Neural-network predictions (not simulated directly):

Crystal & Space group & Functional & Shear modulus [GPa] \\
\hline
AlCr$_3$Te$_6$ & Fmmm & ML-r2SCAN meta-GGA & 25 \\